Machine-learned estimates follow: all values approximate what the named method would give, and none is a calculation or measurement. Some random noise has been added.

With ML-predicted HSE, the binding energy (positive if they attract) (between neutral defects) for Be on Si's site next to Zn on Si's site in diamond cubic Si (Fd-3m) is 1.3 eV.
Result for the Mg$_{Si}$–Al$_{i}$ complex in diamond cubic silicon, ML-predicted HSE level, binding energy (positive if they attract) (between neutral defects): about 2.5 eV.
Next is interstitial lithium attached to a vacant site bordered by three S in substitutional positions in diamond-cubic Ge (Fd-3m) (remark: all defects neutral), where ML-predicted HSE puts the binding energy of the added interstitial at 1.39 eV.
ML-predicted HSE | an Ag_i-Mn_Si pair in Si | binding energy (positive if they attract) (between neutral defects) | 1.8 eV
As for the Ni–Hf complex (Ni_Ge–Hf_i) in zinc-blende Si0.5Ge0.5 (F-43m, ordered arrangement of the alloy atoms), the binding energy (positive if they attract) (between neutral defects) with ML-predicted HSE comes out at 2.4 eV.
Going by ML-predicted HSE, the interstitial binding energy (relative to the existing neutral cluster and a distant neutral interstitial, positive if bound) for an interstitial silver atom attached to the vacancy-centred Sb2V cluster in α-germanium should be 2.63 eV.
Entry for one aluminum atom in an interstitial position held at a vacant site bordered by one C in substitutional positions in diamond cubic Si (Fd-3m): ML-predicted HSE incremental binding energy (separate cluster and interstitial minus the combined complex, all neutral) = about 6.62 eV.
Question: For a monovacancy with three Zn and one Ge substituted in its first shell in elemental silicon-I, what is the total association energy (energy released when the vacancy and all dopants come together, all species neutral) in ML-predicted HSE? Answer: about 6.0 eV.
At the ML-predicted HSE level, the binding energy (> 0 is attractive) for neutral pair from neutral constituents for the Nb$_{\mathrm{i}}$-Zn$_{\mathrm{i}}$ associate in diamond cubic silicon (Fd$\bar{3}$m, No. 227) is 1.0 eV.
For the Au interstitial neighboring the Ru interstitial (Au(i)–Ru(i)) in diamond-cubic Ge, the binding energy Eb (neutral pair from neutral constituents, energy cost of separating the pair) expected from ML-predicted HSE is 1.0 eV.
In this work, the total neutral-cluster binding energy for the dopant-decorated vacancy Be2SV in Si at the ML-predicted HSE level is 5.87 eV.
As for a single chlorine interstitial held at the vacancy-centred Te3V cluster in diamond cubic Si (Fd-3m) (remark: all defects neutral), the interstitial trapping energy with ML-predicted HSE comes out at about 2.56 eV.
The ML-predicted HSE prediction for the interstitial-to-cluster binding energy of Ge containing oxygen at an interstitial site attached to the Ga3V cluster (remark: all defects neutral) is about 2.8 eV.
With exchange and correlation described by ML-predicted HSE, the binding energy of the complex (neutral defects, energy cost of separating the pair) for Ag in an interstitial position paired with Co in an interstitial position ($\mathrm{Ag_{i}}$–$\mathrm{Co_{i}}$) in zinc-blende Si$_{0.5}$Ge$_{0.5}$ (an ordered alloy) is about 0.82 eV.
Next is the defect in elemental silicon (Si) made by adding the Zn_i defect to a vacancy whose nearest neighbours include two Be (remark: all defects neutral), where ML-predicted HSE puts the interstitial-to-cluster binding energy at 3.6 eV.
With ML-predicted HSE, the binding energy (positive if they attract) (between neutral defects) for the (Ag(Si)–Hf(Si)) defect complex in diamond cubic Si is 1.15 eV.
Density functional theory with ML-predicted HSE puts the neutral-interstitial binding energy for an interstitial tungsten atom added to the vacancy-dopant cluster BV in α-Ge at about 4.27 eV.
